amorphous Ta55Ga45 oxide
functional: ML-r2SCAN with HSE06's shift
remark: a learned potential made the glass; this method failed a lab check
estimated Eg (Tauc): 4.9 eV

Mo₂O₁₄Sr₄TeZn [#14]
functional: ML-r2SCAN+rVV10
shear modulus of elasticity: 55 GPa

CsIIn₈ [#160]
functional: ML-GGA-PBEsol
intrinsic resistivity at 300 K: 72 μΩ·cm

As₂Cu₂Er₃S₇Te₇Y₃ [#146]
functional: ML-r²SCAN
remark: without LO-TO splitting
ω_max(Γ): 301 cm^-1

CsF₁₁La₂Si [#83], T = 300 K
functional: ML-r²SCAN
κL (isotopically pure): 1.4 W m-1 K-1

BaPb on amorphous Al2O3
functional: ML-r²SCAN
remark: a learned potential made the glass; this method failed a lab check
effective work function: 3.3 eV

Na₃O₅Zn₂ [#62]
functional: ML-r2SCAN+U
bulk modulus B: 60 GPa

Cu₂ZnSiTe₄(001) (I-42m) covered by YGe(001) (Cmcm)
functional: ML-r2SCAN+rVV10 with HSE06 band edges
remark: this method failed a lab check
φBn: 0.3 eV

BaSrSb4O12 [P-31m], at 300 K
functional: ML-r²SCAN
κL (isotopically pure): 6 W m-1 K-1

La₃Mg₂Zr [#139]
functional: ML-r²SCAN
ħω_p: 3.0 eV

C₆H₁₂Cl₄Hg₂N₄ [#70]
functional: ML-HSE
estimated band-gap energy: 4.0 eV

Cd₂Cl₆Ru [#12]
functional: ML-r2SCAN+rVV10
average electron effective mass: 1.2 m0

β-(AlₓIn₁₋ₓ)₂O₃ (x = 0.75)/β-Al₁.₂₅In₀.₅Ga₀.₂₅O₃ heterojunction grown on β-Al₀.₇₅Ga₁.₂₅O₃(−201)
functional: an ML model of a dielectric-dependent hybrid with spin–orbit coupling
remark: this method failed a lab check
barrier height for electrons going from β-Al₁.₅In₀.₅O₃ to β-Al₁.₂₅In₀.₅Ga₀.₂₅O₃: -0.4 eV

BaGeO₃(001) (P2₁2₁2₁) with a SrCN₂(11-20) (R-3m) overlayer
functional: ML-r2SCAN+rVV10 with HSE06 band edges
barrier height for holes going from SrCN₂ to BaGeO₃: 2.1 eV

As₃Ga₇O₁₈ [#2]
functional: ML-r²SCAN
remark: without LO-TO splitting
ω_max(Γ): 880 cm^-1

CrInO₂ [#194]
functional: ML-r2SCAN+rVV10
estimated band-gap energy: 0.0 eV